A machine-learned model estimated all of the following values to approximate the stated functional; they are not calculations or measurements. Some random noise has been added.

For In(101) on NiSi2(110) (fluorite structure) with a sheet density of 7.8e14 Mn atoms per cm² between them (remark: not checked against measurements), the relaxed work of separation (cost per unit area of detaching the film, with the impurity on the more favourable face) expected from ML-predicted r2SCAN is about 1.63 J/m².
Modelling the Nb(110)/FeB-type HfSi(210) stack with N at 1 monolayer coverage between the layers (remark: not checked against measurements) with ML-predicted r2SCAN, one finds that the relaxed adhesion energy (work per area to split the interface, minimized over which surface keeps the impurity) is 1.7 J/m2.
If you need the relaxed film-substrate work of separation for an interface holding 10.4 atoms/nm² of Ti between Cu(001) and SnO(001) (litharge structure) (remark: this method failed a lab check: a work of adhesion's change between two substrates), ML-predicted r2SCAN+rVV10 gives about 1.9 J/m2.
For reference, the ML-predicted r2SCAN+rVV10 relaxed separation work (lower of the values for leaving the impurity on the film or on the substrate) for Bi(0001)/wurtzite-type AlN(10-10) with S at a coverage of 0.83 ML between film and substrate (remark: this method failed its lab check) is 0.7 J/m2.
For Ag(111) on scheelite-type CaMoO4(112) with O at 0.21 monolayer coverage where the two meet (remark: not checked against measurements), the work of separation at the ML-predicted r2SCAN level of theory is about 0.7 J/m².
Estimated relaxed work of adhesion for rock salt-type NbN(110) covered first with F at 10.4 atoms per nm² and then with Cr(110) (remark: not checked against measurements) (ML-predicted r2SCAN): about 1.1 J/m2.
In the ML-predicted r2SCAN+rVV10 description of a layer of Zn(0001) on a substrate of V-ended A15-type V3Si(111) with O at 5.3 atoms per nm² sandwiched between them (remark: this method has passed no lab check, and failed one on pairs that react), the relaxed separation work (lower of the values for leaving the impurity on the film or on the substrate) is 1.6 J/m².
The ML-predicted r2SCAN+rVV10 result for the relaxed work of separation (impurity left on the energetically preferred surface) of Ti(0001)/rutile-type SnO2(110) with O at a dose of 8.2e14 cm^-2 between film and substrate (remark: this method failed a lab check: a work of adhesion's change between two substrates) is about 4.87 J/m2.
Our ML-predicted r2SCAN estimate of the work of separation after relaxation for a layer of Ca(111) on a substrate of C-ended WC(0001) (tungsten carbide structure) with B at an areal density of 6.3 nm^-2 sandwiched between them (remark: not checked against measurements) is 3.29 J/m2.
Modelling an overlayer of Au(001) on Ru-ended caesium chloride-type RuSi(111) with H at a coverage of 3/4 ML at the buried interface (remark: this method has passed no lab check, and failed one on pairs that react) with ML-predicted r2SCAN+rVV10, one finds that the relaxed separation work (lower of the values for leaving the impurity on the film or on the substrate) is about 1.7 J/m².
The entry for a film of Ni(001) on TiO2-ended SrTiO3(001) (cubic perovskite structure) with an amount of S equivalent to 2/3 ML at the interface (remark: not checked against measurements) records the ML-predicted r2SCAN relaxed work of separation as 0.0 J/m².
